# Values estimated by a neural network (not calculations)

Formula & Space group & System & Functional & Remark & Result \\
\hline
Zr$_{2}$Cu in contact with InGaAs$_{2}$ (001) & - & - & ML-r2SCAN with HSE06 band edges & this method failed a lab check & electron barrier -0.20 eV \\
AgIn$_{5}$Se$_{8}$ (001) [P$\bar{4}$2m] on lead zirconate (100) [Pbam] & - & - & ML-r2SCAN+rVV10 with HSE06 band edges & - & valence offset (film less substrate) -0.03 eV \\
trigonal Zr$_{18}$Ti$_{6}$S$_{6}$N$_{5}$O$_{3}$ & P$\bar{3}$m1, trigonal & - & ML-DFT (r2SCAN) & - & bulk modulus 169 GPa \\
a-As–Sb–Se–S (26 at.% As, 26 at.% Sb, 38 at.% Se and 10 at.% S) & - & - & an ML model of a learned potential & - & density 4.70 g/cm³ \\
cubic Ru$_{3}$AsTe$_{4}$ & P$\bar{4}$3m, cubic & - & ML-r2SCAN+rVV10 & - & estimated band gap 0.00 eV \\
Sr2BiV3O11 & P-1 & Te on O's site & ML-r2SCAN with HSE06 band edges & further charges may be stable & transition level above valence band (+1/0) 2.17 eV \\
a-Hf$_{0.45}$Mg$_{0.42}$La$_{0.13}$O$_{x}$ & - & - & ML-r2SCAN+rVV10 & a learned potential made the glass & formation energy -3.45 eV/atom \\
ML tungsten disulfide/a-LuO$_{0.91}$N$_{0.39}$ interface & - & - & ML-r2SCAN with hybrid band edges & a learned potential made the glass; this method failed a lab check & electron barrier 2.27 eV \\